Machine-learning estimates, not calculations

With estimated HSE06, we obtain for the nearest-neighbour configuration of Si occupying one O site and Ca on the Hf sublattice in baddeleyite-type HfO2 a binding energy at E_F = mid-gap of 2.46 eV. With ML-estimated HSE06, we obtain for Ge on C's site next to interstitial Co in 4H-SiC a pair binding energy at total charge 0 of 0.2 eV. Calculations on a nearest-neighbor pair of the aluminum vacancy and barium on the aluminum site in sapphire (Al2O3) with estimated HSE06 yield a defect-pair binding energy for Ba_Al(-1) + v_Al(-2) → Ba_Al–v_Al(-3) of 0.98 eV. With surrogate HSE06, we obtain for As on Si's site next to Ca on Si's site in α-quartz SiO2 (space group P3221) a binding energy (positive if they attract) (As_Si(+1) + Ca_Si(-1) → As_Si–Ca_Si(0)) of 1.81 eV.